According to ML-r²SCAN with HSE06 band edges, La5Si3/InAs(001) (remark: this method failed a lab check) has an electron Schottky barrier of -0.67 eV.
At the ML-r2SCAN meta-GGA level, SrPdGaGe2 (space group I-4m2) shows a rigidity modulus of 34.8 GPa.
At the ML-r²SCAN+rVV10 level, Ag(111) on Mo-ended MoC(0001) (tungsten carbide structure) (remark: this method failed a lab check) shows an ideal work of separation (W_sep) of 2.97 J/m^2.
At the ML-HSE06 hybrid DFT level, ZrTi2O6 (space group P-31m) shows a predicted band-gap energy of 4.20 eV.